Crystal	Space group	Method	Predicted band gap [eV]
MgIn2Ga	I4/mcm	ML-r²SCAN	0.0
CaScBi2	R-3m	ML-r2SCAN+rVV10	0.0
Sc2Mn5Ga10Sn4Mo	P-62m	ML-r²SCAN	0.0
LiCaYMg3N4	P1	ML-r²SCAN	2.6